Estimates only: a machine-learned model predicted what each named method would give, and no value below is a calculation or measurement. Some random noise has been added.

When the Sb_Si substitutional defect in the interfacial region of SrSi/Si(110) (remark: an idealized interface) is treated with ML-predicted DFT-r2SCAN, the segregation energy per dopant atom is -1.40 eV.
The ML-predicted r²SCAN+rVV10 relaxed work of adhesion for the Sn(100)/ZnAl2O4(001) (spinel type) interface with C at an areal density of 13.8 nm^-2 (remark: this method failed a lab check: a work of adhesion's change between two substrates) is 0.73 J m-2.
As for the NbGe2/Si(110) heterointerface hosting an interstitial W atom (remark: an idealized interface), the interface segregation energy with ML-predicted DFT-r2SCAN comes out at -2.36 eV.
If you need the binding energy Eb (> 0 is attractive) for neutral pair from neutral constituents for O on Te's site next to Zn on Cd's site in zinc-blende CdTe (F-43m), ML-predicted DFT-HSE06 gives 0.12 eV.
